These calculated values have been blurred a little, so none is exact.

The approximate HSE metastable transition level ε(−2/−3) measured from the VBM for the (Ba_{Hf}–Ba_{Hf}) defect complex in monoclinic HfO₂ (remark: Ba_Hf–Ba_Hf(-2) has rearranged away from the named sites) is about 2.48 eV.
The entry for the (C_{Al}–Hf_{Al}) defect complex in corundum (Al₂O₃) (remark: C_Al–Hf_Al(-2) has rearranged away from the named sites) records the approximate r²SCAN metastable transition level ε(−1/−2) measured from the VBM as 5.5 eV.
For the (C_{O}–Mg_{Hf}) defect complex in monoclinic HfZrO₄ (Pc, No. 7, atomically ordered alloy), we find the approximate r²SCAN metastable transition level ε(−3/−4) measured from the VBM to be about 3.08 eV.
For the (Al_{Si}–Si_{N}) defect complex in β-Si₃N₄, we find the approximate r²SCAN metastable transition level ε(+1/0) measured from the VBM to be about 1.65 eV.
The entry for the (S_{O}–Liᵢ) defect complex in monoclinic Ga₂O₃ records the approximate HSE metastable transition level ε(+3/+2) measured from the VBM as about 2.00 eV.
For the (F_{O}–F_{O}) defect complex in wurtzite BeO (P6₃mc, No. 186), the approximate PBE0 metastable transition level ε(−1/−2) measured from the VBM is about 8.77 eV.
Approximate r²SCAN | the (Al_{Zn}–Hᵢ) defect complex in sphalerite (ZnS) | metastable transition level ε(+1/0) measured from the VBM | about 0.6 eV
Method: approximate HSE; property: metastable transition level ε(−3/−4) measured from the VBM; structure: the (Ti_{Si}–V_{Si}) defect complex in beta-Si₃N₄ (remark: Ti_Si–v_Si(-4) may not be converged; Ti_Si–v_Si can rearrange into a lower defect); value: about 2.7 eV.
Density functional theory with approximate HSE puts the metastable transition level ε(−1/−2) measured from the VBM for the (Ga_{Zr}–Ta_{Zr}) defect complex in monoclinic ZrO₂ at about 5.08 eV.
The entry for the (C_{O}–Si_{Hf}) defect complex in orthorhombic HfO₂ (Pca2₁, No. 29) records the approximate r²SCAN metastable transition level ε(−1/−2) measured from the VBM as 2.27 eV.
Note on the (N_{O}–Hᵢ) defect complex in monoclinic InGaZnO₄ (P2/m, No. 10, atomically ordered alloy): metastable transition level ε(+4/+3) measured from the VBM with approximate HSE is about 0.69 eV.
System: Zr on Hf's site next to interstitial H in monoclinic HfO2 (P21/c); functional: approximate HSE; metastable transition level ε(0/−1) measured from the VBM: 2.76 eV.
Evaluating the metastable transition level ε(+1/0) measured from the VBM for B on Si's site next to N on O's site in HfSiO4 (I41/amd) (remark: B_Si–N_O(+1) has rearranged away from the named sites) with approximate HSE gives about 2.80 eV.
